# Output of a DFT surrogate for real and hypothetical materials (not simulated directly)

| Compound | Symmetry | Method | ε_elec from r2SCAN |
|---|---|---|---|
| IrSiTe | Pbca | ML-r2SCAN | 17 |